Values estimated by a neural network for materials that may not exist (not calculations).

ML-DFT-r2SCAN run on Cu3Pd12V (P4/mmm) finished: bulk elastic modulus = 182 GPa